Estimates, from a fitted model

Table. ML-estimated shear modulus μ [GPa].
Mg0.2Sc0.8Al3 55
BCuTa2 123
GaGdSi 56
NiW 125
Cs4Ti2SiTe8 7.4
Mg2Si0.4655Sn0.0245Ge0.5Bi0.01 45.8
RhS 67
SrNd2Hf2Fe2S11 33.6
SnS0.05Te0.95 21.0
SiMo2C (P63/mmc) 121
Ag2Br3Rb 5.9
In4NdNi8 52
Mg3O12Si3Y2 75
TiCo0.0294C0.9506 191
BaHo2Al2O7 (I4/mmm) 101
FeHoMo 42.8